gallium titanium oxide (Ga₄TiO₈) (No. 12), N_O, at the defect's most favorable μ limit
functional: ML-r2SCAN with HSE06 band edges
remark: further charges may be stable
formation energy with Fermi level at valence band top (charge 0): 2.8 eV

Ni₅In₃ intermetallic (No. 55)
functional: ML-r²SCAN
elastic constant (C33): 220 GPa

B₂Te₂O₉ (No. 5)
functional: ML-r2SCAN and r2SCAN+rVV10
ionic permittivity: 4.1

AgGaSSe (I212121)
functional: ML-r2SCAN+rVV10
vibrational free energy (298 K): -34 meV/atom

P6₃/mmc CuAlO₂(112̄0) with a P4₂/mmc PtS(112) overlayer
functional: ML-r2SCAN+rVV10 with HSE06 band edges
conduction offset (film less substrate): -1.2 eV

Zn₂TlBeRbSe₄ (No. 15)
functional: ML-r2SCAN+rVV10
transverse sound speed: 1.7 km/s

CaAg₂Sn₂ intermetallic (No. 139)
functional: ML-r²SCAN
vibrational free energy (1000 K): -529 meV/atom

BaB2Te4 (R-3c), (10-14) surface
functional: ML-r2SCAN+rVV10
estimated gap at face: 1.5 eV